Values estimated by a neural network for possibly hypothetical materials (not calculations):

amorphous SiO2/HfO2 with an oxide layer of 75% Ta and 25% La by ML-r2SCAN (remark: a learned potential made the glass; this method failed a lab check; the HfO2 is largely crystalline) => threshold shift -0.264 V
amorphous SiO2/HfO2 with a mixed-oxide dipole layer (50% Ac, 50% Al) by ML-r2SCAN (remark: a learned potential made the glass; this method failed a lab check; the HfO2 is largely crystalline) => threshold shift -0.337 V
amorphous SiO2/HfO2 with a mixed-oxide dipole layer (50% Sm, 50% Sr) by ML-r2SCAN (remark: a learned potential made the glass; this method failed a lab check; the HfO2 is largely crystalline) => threshold shift -0.892 V
amorphous SiO2/HfO2 with an oxide layer of 75% Ti and 25% Bi by ML-r2SCAN (remark: a learned potential made the glass; this method failed a lab check; the HfO2 is largely crystalline) => threshold shift -0.265 V
amorphous SiO2/HfO2 with a dipole layer of Nb oxide (10.9×10¹⁴ cations/cm²) by ML-r2SCAN (remark: a learned potential made the glass; this method failed a lab check; the HfO2 is largely crystalline) => threshold shift -0.238 V
amorphous SiO2/HfO2 with a mixed-oxide dipole layer (75% Ra, 25% Be) by ML-r2SCAN (remark: a learned potential made the glass; this method failed a lab check; the HfO2 is largely crystalline) => threshold shift -0.974 V
amorphous SiO2/HfO2 with a mixed-oxide dipole layer (75% Te, 25% Mo) by ML-r2SCAN (remark: a learned potential made the glass; this method failed a lab check; the HfO2 is largely crystalline) => threshold shift -0.792 V
amorphous SiO2/HfO2 with an oxide layer of 50% Ag and 50% Ta by ML-r2SCAN (remark: a learned potential made the glass; this method failed a lab check; the HfO2 is largely crystalline) => threshold shift -0.670 V
amorphous SiO2/HfO2 with a mixed-oxide dipole layer (75% Ag, 25% Y) by ML-r2SCAN (remark: a learned potential made the glass; this method failed a lab check; the HfO2 is largely crystalline) => threshold shift -0.892 V
amorphous SiO2/HfO2 with a mixed-oxide dipole layer (75% Sr, 25% Al) by ML-r2SCAN (remark: a learned potential made the glass; this method failed a lab check; the HfO2 is largely crystalline) => threshold shift -0.889 V
amorphous SiO2/HfO2 with a mixed-oxide dipole layer (75% V, 25% Al) by ML-r2SCAN (remark: a learned potential made the glass; this method failed a lab check; the HfO2 is largely crystalline) => threshold shift -0.069 V
amorphous SiO2/HfO2 with a mixed-oxide dipole layer (75% Ba, 25% Hg) by ML-r2SCAN (remark: a learned potential made the glass; this method failed a lab check; the HfO2 is largely crystalline) => threshold shift -1.318 V